ML-r²SCAN+rVV10 gives melt-quenched amorphous In₀.₆₂W₀.₁₈Sn₀.₁₆Si₀.₀₄O₁.₈₇ (remark: a learned potential made the glass) a formation energy of -1.9 eV/atom.
ML-r²SCAN+rVV10 predicts that orthorhombic SrCO₃ (101) grown on cubic Cu (110), lattice match 4 (remark: this method failed a lab check) has a work of separation of 0.8 J/m².
ML-r²SCAN+rVV10 gives melt-quenched amorphous Ge₀.₁Si₀.₁₈As₀.₃₄Te₀.₃₈ (remark: a learned potential made the glass) a density of 4.7 g/cm³.
ML-r²SCAN+U gives Tl₂FeCuC₂O₈ in No. 1 a bulk modulus of 50 GPa.
ML-G0W0 with spin-orbit coupling predicts that Ga₂SeS₅ in No. 1 has an estimated band gap of 2.9 eV.
ML-hybrid DFT (HSE06) gives AgZn₂GaSe₄ in No. 82 an electronic permittivity of 6.5.
ML-DFT (r2SCAN) gives a neutral In vacancy (VIn) in BaPt₂In₂ in No. 139 (In-rich) a defect formation energy of 1.6 eV.
ML-hybrid DFT (HSE06) gives a Se substitutional on Br (SeBr) in Ca₃Zn₉Si₂P₇Br₁₁ in No. 166 (remark: further charges may be stable) a transition level above valence band (0/-1) of 0.4 eV.
ML-r²SCAN+rVV10 predicts that C₁₃H₁₁ClO₃ in No. 4 has a hole mass of 9 m_e.
ML-DFT (r2SCAN) gives TiNiIrGa in Fmm2 a mean electron mass of 1.0 electron masses.
ML-DFT (r2SCAN) predicts that melt-quenched amorphous Si₀.₅₇Mg₀.₃₈Ti₀.₀₅O₁.₆₂ (remark: a learned potential made the glass) has a formation energy of -2.9 eV/atom.
ML-r²SCAN+rVV10 predicts that melt-quenched amorphous Ga₀.₁₂Ge₀.₂₂Te₀.₀₉S₀.₅₇ (remark: a learned potential made the glass) has a density of 3.3 g/cm³.